Values estimated by a neural network for possibly hypothetical materials

When LiCo(PO4)F (P-1) is calculated with ML-HSE, the predicted band gap is 2.8 eV.

When LaFe2Ag2SnO8 (R-3m) is calculated with ML-r²SCAN+U, the predicted band gap is 0.0 eV.

When the Ni(111)/GeSe(100) interface is calculated with ML-r²SCAN+rVV10 with HSE06 band edges (remark: this method failed a lab check), the electron barrier is 0.4 eV.

When an interstitial H atom in Si3N4 (P63/m, No. 176) is calculated with ML-HSE (remark: further charges may be stable), the transition level above valence band (+1/0) is 3.5 eV.

When Ca2SrCs2GeS5 (P-1, No. 2) is calculated with ML-r²SCAN+D4, the shear modulus is 18 GPa.

We ran ML-r²SCAN on Cu and Na on each other's sites in NaCuTaO4 (Imma) (charge: 0) and found that its energy to exchange two nearby atoms is 0.5 eV.

When a BaTe3(001)/AgLaOS(102) heterostructure, fit 3 is calculated with ML-r²SCAN+rVV10 with HSE06 band edges, the valence offset (film less substrate) is -0.5 eV.

When Ni3CuSi6 (R-3m) is calculated with ML-r²SCAN, the formation energy is -0.3 eV/atom.

We ran ML-r²SCAN on Rh2Fe23Nb8Hf4 (Pmmm, No. 47) and found that its bulk modulus is 170 GPa.

We ran ML-r²SCAN+rVV10 on a-Al0.45Ta0.35Hf0.2O1.95 (remark: a learned potential made the glass) and found that its density is 6.6 g/cm³.

When Zn2Sb4Te5IrPd4 (P-4m2, No. 115) is calculated with ML-GGA-PBEsol, the formation energy is -0.3 eV/atom.

We ran ML-r²SCAN+rVV10 on K2MgP2S6 (P21/c) and found that its hole mass is 2.1 m_e.

When the AlP0.9375As0.0625/In0.5625Al0.1875Ga0.25As heterojunction, pseudomorphic on Al0.125Ga0.875P(001) is calculated with ML-HSE06+SOC (remark: this method failed a lab check), the electron barrier from the first layer into the second is 0.0 eV.

When In0.75Al0.25As/GaAs on GaAs(001) is calculated with ML-HSE06+SOC (remark: this method failed a lab check), the electron barrier from the first layer into the second is 0.2 eV.

When the (001) surface of Mn2Pd7Sn3 (I4/mmm) is calculated with ML-r²SCAN, the work function is 4.5 eV.

When the Al0.125In0.875As/InP0.8125As0.1875 heterojunction, pseudomorphic on InP(001) is calculated with ML-HSE06+SOC (remark: this method failed a lab check), the electron barrier from the first layer into the second is 0.2 eV.

When a SrWO4(112)/NiO(100) heterostructure is calculated with ML-r²SCAN+rVV10 with HSE06 band edges, the valence offset (film less substrate) is -2.3 eV.

We ran ML-r²SCAN+rVV10 with HSE06 band edges on a CeO2(110)/BaSnO3(100) heterostructure and found that its valence offset (film less substrate) is -0.2 eV.

We ran ML-r²SCAN on Ag2S3O6 (Pnma, No. 62) (remark: without LO-TO splitting) and found that its highest zone-center phonon frequency is 1167 cm-1.

We ran ML-r²SCAN on Fe83Ga12P5 metallic glass (remark: a learned potential made the glass) and found that its density is 7.5 g/cm³.

When Si and In on each other's sites in Ca3Si2In2 (Immm) (charge: 0) is calculated with ML-r²SCAN, the energy to exchange two nearby atoms is 0.3 eV.

We ran ML-r²SCAN+rVV10 with HSE06 band edges on a Cs2SnCl6(111)/SiS2(110) heterostructure and found that its valence offset (film less substrate) is -1.1 eV.

When amorphous Ge35As11S30Se24 is calculated with ML-r²SCAN+rVV10 (remark: a learned potential made the glass), the Young's modulus is 24 GPa.

We ran ML-r²SCAN, quasi-harmonic to first order on SnZr2N4 (Fd-3m, No. 227) and found that its mean linear thermal expansion at 300 K by r2SCAN is 6 10⁻⁶/K.

When TlCeSnS4 (P-1) is calculated with ML-HSE, the predicted band gap is 1.7 eV.

We ran ML-r²SCAN+rVV10, without spin-orbit coupling, averaged at 300 K, over all directions on Pt2MoMg3S6O4 (P212121, No. 19) and found that its mean hole mass is 1.6 mₑ.

When the Pu_P–P_Pu double antisite in PPuO5 (P4/n, No. 85) (charge: 0) is calculated with ML-r²SCAN+U+rVV10, the energy to exchange two nearby atoms is 4.3 eV.

We ran ML-r²SCAN on OsAl on amorphous HfO2 (remark: a learned potential made the glass; this method failed a lab check) and found that its effective work function is 3.8 eV.

We ran ML-r²SCAN on amorphous Zr67Ni16Al17 (remark: a learned potential made the glass; the modulus is about 15% above a fully relaxed glass's) and found that its Young's modulus is 84 GPa.

We ran ML-HSE06+SOC on Al0.3125Ga0.6875As/Al0.25Ga0.75As0.8125P0.1875 on GaAs(001) (remark: this method failed a lab check) and found that its hole barrier from the first layer into the second is 0.0 eV.

When the YAg(100)/cubic GaN(100) interface is calculated with ML-r²SCAN+rVV10 with HSE06 band edges (remark: this method failed a lab check), the electron barrier is 0.8 eV.

When CdCsSb(10-11) (P63/mmc, No. 194) (from the bulk band edges) is calculated with ML-r²SCAN, the ionization energy is 3.0 eV.